Neural-network predictions for materials that may not exist:

When the (111) surface of GaSb2Se (P4/mmm, no. 123) is calculated with ML-r2SCAN+rVV10, the surface energy γ is 0.34 J/m2.
We ran ML-r2SCAN+rVV10 on the (101) surface of K5PdO2Te (P4/mmm) and found that its surface energy γ is 0.38 J/m2.
We ran ML-r2SCAN on the (11-2) surface of Na2GeS3 (P21/c, no. 14) and found that its surface energy γ is 0.29 J/m2.
When the (001) surface of MgInBS4 (P4122, no. 91) is calculated with ML-r2SCAN+rVV10, the surface energy γ is 0.50 J/m2.